Machine-learning estimates, not calculations

diamond cubic Si, 1NN complex of the Cl interstitial with the Cr_i defect
functional: estimated HSE06
binding energy of the complex formed via Cl_i(+1) + Cr_i(+1) → Cl_i–Cr_i(+2): 0.14 eV

alpha-quartz silica, magnesium substitutional on silicon complexed with a vanadium interstitial
functional: ML-predicted hybrid DFT (HSE06)
binding energy Eb for neutral pair from neutral constituents (energy released on pairing): 7.41 eV

4H-SiC, In on C's site next to P on Si's site
functional: ML-HSE06
complex binding energy, In_C(+1) + P_Si(+1) → In_C–P_Si(+2): 0.36 eV

orthorhombic HfO2 (Pca21), Se at the O position next to a vanadium interstitial defect
functional: ML-HSE06
pair binding energy (Se(O)⁰ + vanadium(i)⁺¹ ⇌ (Se(O)–vanadium(i))⁺¹, energy cost of separating the pair): 0.48 eV

wurtzite GaN, As_N-Nb_Ga pair
functional: ML-predicted HSE06
association energy for As_N(0) + Nb_Ga(+1) → As_N–Nb_Ga(+1): 0.36 eV

wurtzite ZnO, complex of the Al_Zn substitutional defect and B occupying one Zn site at nearest-neighbour separation
functional: ML-predicted HSE06
pair binding energy for a Fermi level at the valence band's top: -0.49 eV

Hf0.5Zr0.5O2 in hafnia's polar orthorhombic form, with Hf and Zr in alternate (001) planes, As_Zr-B_Hf pair
functional: ML-HSE06
energy gain upon As_Zr(+1) + B_Hf(-1) → As_Zr–B_Hf(0): 0.81 eV

zinc-blende GaAs (F-43m), 1NN complex of a single Sn atom replacing Ga with substitutional Ta on the Ga site
functional: ML-estimated HSE06
neutral binding energy: 0.09 eV